Calculated results with some random noise added

At the approximate DFT-HSE06 level, an Al-for-Zr substitution paired with a Ga-for-Zr substitution in monoclinic ZrO2 (P2_1/c, #14) shows a complex binding energy for neutral pair from neutral constituents (energy released on pairing) of 1.72 eV. According to approximate DFT-HSE06, N on Ge's site next to a vacancy of Ge in diamond-cubic Ge (Fd-3m) has a complex binding energy for E_F at the VBM (energy released on pairing) of 1.59 eV. According to approximate DFT-r2SCAN, Nb migration by the vacancy mechanism in TaC (Fm-3m) (rock-salt, on Ta's site, paired with a vacancy of Ta) has an E_m (3D) of 5.25 eV. According to approximate DFT-HSE06, a Sr-for-Hf substitution paired with a vacant O site in baddeleyite-type HfO2 has a complex binding energy for Sr_Hf (q = -2) + Va_O (q = +1) -> (Sr_Hf–Va_O) (q = -1) (energy released on pairing) of 0.82 eV. At the approximate DFT-HSE06 level, Mg on Sc's site next to Mg on Sc's site in cubic Sc2O3 (Ia-3) shows a complex binding energy for Mg_Sc (q = 0) + Mg_Sc (q = 0) -> (Mg_Sc–Mg_Sc) (q = 0) (energy released on pairing) of 0.77 eV. At the approximate DFT-HSE06 level, a substitutional S atom paired with a substitutional S atom in diamond (C) shows a (+1/0) level relative to the valence band maximum of 3.36 eV. At the approximate DFT-HSE06 level, a La-for-Hf substitution paired with a Ti-for-Hf substitution in zircon-type HfSiO4 shows a (−2/−3) level relative to the valence band maximum of 6.44 eV. According to approximate DFT-HSE06, a Be-for-Ga substitution paired with a C-for-O substitution in beta-Ga2O3 has a (+1/−1) level relative to the valence band maximum of 3.26 eV. According to approximate DFT-HSE06, a C-for-O substitution paired with a Ga-for-Si substitution in alpha-quartz SiO2 (P3_221, #154) (remark: C_O–Ga_Si(+1) has rearranged away from the named sites; C_O–Ga_Si can rearrange into a lower defect) has a complex binding energy for C_O (q = +2) + Ga_Si (q = -1) -> (C_O–Ga_Si) (q = +1) (energy released on pairing) of 4.61 eV. At the approximate DFT-HSE06 level, an Al-for-In substitution paired with a Si-for-In substitution in bixbyite In2O3 shows a (+2/+1) level relative to the valence band maximum of 1.42 eV. According to approximate DFT-HSE06, a Ca-for-Al substitution paired with a Zr-for-Al substitution in α-Al2O3 (R-3c, #167) has a (+2/+1) level relative to the valence band maximum of 0.38 eV. According to approximate DFT-HSE06, a N antisite on the B site paired with a vacant B site in h-BN has a (0/−1) level relative to the valence band maximum of 3.25 eV.